# Values estimated by a neural network (not simulated directly)

Mo3Ge on AlSb(001) / ML-r2SCAN meta-GGA / interface energy 1.42 J m-2